Properties predicted by machine learning for possibly hypothetical materials (not calculations)

crystal	space group	functional	estimated band gap [eV]
Zn₈Li(CN₂)₃(N₃)₃	Pm3̄m	ML-DFT-HSE06	2.76